Machine-learning estimates, not calculations

ZrIr3 (111) grown on BaCu2O2 (100) by ML-r2SCAN+rVV10 (remark: this method failed a lab check: work of separation) -> work of separation per unit area 1.95 J/m²
body-centered cubic W (110) grown on VB (001) by ML-r2SCAN+rVV10 -> work of separation per unit area 5.62 J/m²
Pnma Cr3C2(101) on P63/mmc AuSn(10-10) by ML-r2SCAN+rVV10 -> work of separation per unit area 2.21 J/m²
Ti (10-10) grown on HfB2 (10-11) by ML-r2SCAN+rVV10 -> work of separation per unit area 4.87 J/m²
Pnma Ni2Ge(101) on I41/amd Sn(110) by ML-r2SCAN+rVV10 -> work of separation per unit area 2.16 J/m²
CuTe (001) grown on CoSi (100) by ML-r2SCAN+rVV10 -> work of separation per unit area 0.91 J/m²
V3Si (111) grown on InGaN2 (110) [wurtzite (10-10)] by ML-r2SCAN+rVV10 (remark: this method failed a lab check: work of separation) -> work of separation per unit area 3.49 J/m²
ZnAs (100) grown on zinc-blende BN (110) by ML-r2SCAN+rVV10 -> work of separation per unit area 0.48 J/m²
AuSn (10-11) grown on CsH (100) by ML-r2SCAN+rVV10 (remark: this method failed a lab check: work of separation) -> work of separation per unit area 0.87 J/m²
TiAl (110) grown on ilmenite-type CaSnO3 (0001) by ML-r2SCAN+rVV10 (remark: this method failed a lab check: work of separation) -> work of separation per unit area 0.94 J/m²
RuSb2 (110) grown on KPrS2 (10-14) by ML-r2SCAN+rVV10 -> work of separation per unit area 0.46 J/m²
Tl (0001)/V-terminated A15-type V3Si (001) by ML-r2SCAN+rVV10 (remark: this method has passed no lab check, and failed one on pairs that react) -> interface separation energy 1.84 J/m²
ScAl3 (110) grown on RbErS2 (10-14) by ML-r2SCAN+rVV10 (remark: this method failed a lab check: work of separation) -> work of separation per unit area 0.96 J/m²
ZrN (100) grown on LaCuO2 (11-20) by ML-r2SCAN+rVV10 (remark: this method failed a lab check: work of separation) -> work of separation per unit area 1.47 J/m²
P-4m2 HgCdTe2(100) [zincblende (110)] on Fm-3m CsH(100) by ML-r2SCAN+rVV10 -> work of separation per unit area 0.25 J/m²
R-3m KNdS2(10-14) on Pnma MoO3(100) by ML-r2SCAN+rVV10 -> work of separation per unit area 0.61 J/m²